ML-r²SCAN+rVV10 with HSE06 band edges predicts that cubic Li₂S (110) on top of cubic GaAs (110) has a valence offset (film less substrate) of -2.35 eV.
ML-r²SCAN+rVV10 with HSE06 band edges predicts that Pnma SrIn2O4(001) on Fm-3m CaS(100) has a valence offset (film less substrate) of -1.34 eV.
ML-r²SCAN+rVV10 with HSE06 band edges gives Fm-3m LuN(100) on F-43m ZnSe(110) a valence offset (film less substrate) of 0.74 eV.
ML-r²SCAN+rVV10 with HSE06 band edges gives orthorhombic La₃TaO₇ (100) on top of trigonal SrMg₂As₂ (0001) a valence offset (film less substrate) of -2.91 eV.
ML-r²SCAN+rVV10 with HSE06 band edges predicts that trigonal ThCu₂P₂ (0001) on top of rhombohedral KHoS₂ (10-14) (remark: 4f levels left out) has a valence offset (film less substrate) of 1.53 eV.
ML-r²SCAN+rVV10 with HSE06 band edges gives tetragonal LaCuOS (102) on top of rhombohedral Sb₂Te₃ (0001) a valence offset (film less substrate) of -0.05 eV.
ML-r²SCAN+rVV10 with HSE06 band edges gives cubic MgS (100) on top of orthorhombic BaGeO₃ (001) a valence offset (film less substrate) of 2.52 eV.
ML-r²SCAN+rVV10 with HSE06 band edges predicts that cubic BeSe (110) on top of chalcopyrite AgGaTe₂ (110) has a valence offset (film less substrate) of -1.08 eV.
ML-r²SCAN+rVV10 with HSE06 band edges predicts that orthorhombic Ag₂GeO₃ (001) on top of cubic CuI (110) has a valence offset (film less substrate) of -0.62 eV.
ML-r²SCAN+rVV10 with HSE06 band edges gives orthorhombic Na₂PtO₂ (010) on top of orthorhombic AlGaN₂ (100) [wurtzite (11-20)] a valence offset (film less substrate) of 0.14 eV.
ML-r²SCAN+rVV10 with HSE06 band edges gives olivine-type Ca₂GeO₄ (100) on top of tetragonal PbTiO₃ (100) a valence offset (film less substrate) of -1.49 eV.
ML-r²SCAN+rVV10 with HSE06 band edges predicts that rock-salt LiH (100) on top of cubic GaAs (110), coincidence cell 2 has a valence offset (film less substrate) of -1.34 eV.